Estimates from a network trained on simulations

[ML-r2SCAN] Ba3Rh5 [Fdd2]: predicted energy band gap = 0.00 eV